| Formula | Theory | Remark | Modulus of elasticity in tension [GPa] |
|---|---|---|---|
| Si0.69Ba0.24Sr0.07O1.69 glass | ML-r2SCAN+rVV10 | a learned potential made the glass | 56 |
| amorphous Hf66Zr22Al12 oxide | ML-r2SCAN+rVV10 | a learned potential made the glass | 149 |
| amorphous Ta32B51Mo6N11 | ML-r2SCAN meta-GGA | a learned potential made the glass; the modulus is about 15% above a fully relaxed glass's | 272 |
| B21P74Sc5 glass | ML-r2SCAN meta-GGA | a learned potential made the glass; the modulus is about 15% above a fully relaxed glass's | 70 |
| amorphous H30Mg32N19Si19 at 1.978 g/cm³ | ML-r2SCAN+rVV10 | a learned potential made the glass | 73 |
| Zn0.59Mg0.21Ga0.14In0.06O1.1 glass | ML-r2SCAN+rVV10 | a learned potential made the glass | 99 |
| Al0.39Hf0.31La0.3OxNy glass (N/(N+O) = 0.47) | ML-r2SCAN+rVV10 | a learned potential made the glass | 120 |
| Al0.64Ti0.3Na0.06O1.59 glass | ML-r2SCAN+rVV10 | a learned potential made the glass | 138 |